Surrogate-model predictions

When the Cu-Hf pair (Cu_Si–Hf_Si) in low quartz (silicon(IV) oxide) is calculated with ML-HSE06, the pairing energy (Cu_Si′′′ + Hf_Si× ⇌ (Cu_Si–Hf_Si)′′′, positive if bound) is 0.4 eV. We ran ML-predicted HSE06 on Ba on Hf's site next to La on Hf's site in monoclinic HfO2 in P21/c and found that its pairing energy (EF at the CBM, positive if bound) is -0.08 eV. We ran estimated HSE06 on the Si-vacancy pair (Si_Ga–V_Ga) in hexagonal gallium mononitride and found that its pairing energy (Si_Ga• + V_Ga′ ⇌ (Si_Ga–V_Ga)×, positive if bound) is 0.89 eV. When Pt on Si's site next to Zn on Si's site in 4H-SiC in P63mc is calculated with ML-estimated HSE06, the pairing energy (Pt_Si′ + Zn_Si′′ ⇌ (Pt_Si–Zn_Si)′′′, positive if bound) is -0.62 eV. We ran ML-predicted HSE06 on the Sn-Cr pair (Sn_W–Cr_i) in 2H-tungsten(IV) selenide and found that its pairing energy (Sn_W′′ + Cr_i•• ⇌ (Sn_W–Cr_i)×, positive if bound) is 1.86 eV. When the I-Na pair (I_Te–Na_i) in sphalerite-type cadmium(II) telluride is calculated with surrogate HSE06, the pairing energy (neutral pair from neutral constituents, positive if bound) is -0.11 eV. When the Nb-S pair (Nb_Al–S_N) in wurtzite aluminium nitride in P6_3mc is calculated with ML-predicted HSE06, the pairing energy (EF at midgap, positive if bound) is -0.56 eV. When Si on O's site next to a vacancy of O in rutile SnO2 in P42/mnm is calculated with ML-estimated HSE06, the pairing energy (Si_O′ + V_O• ⇌ (Si_O–V_O)×, positive if bound) is 1.7 eV. We ran ML-predicted HSE06 on Ca on In's site next to Mn on In's site in InGaZnO4 in P2/m (an ordered alloy) and found that its pairing energy (EF at the VBM, positive if bound) is 0.31 eV. When W on Ga's site next to interstitial vanadium (V, which isn't a vacancy) in beta-Ga2O3 in C2/m is calculated with estimated HSE06, the pairing energy (neutral pair from neutral constituents, positive if bound) is 0.79 eV. When the B-Ge pair (B_Al–Ge_Al) in corundum (aluminum(III) oxide) is calculated with ML-HSE06, the pairing energy (B_Al′′ + Ge_Al′′′ ⇌ (B_Al–Ge_Al)′′′′′, positive if bound) is 0.17 eV. When Ta on Zr's site next to interstitial O in HfZrO4 in Pc (an ordered alloy) is calculated with surrogate HSE06, the pairing energy (Ta_Zr• + O_i•• ⇌ (Ta_Zr–O_i)•••, positive if bound) is -0.38 eV.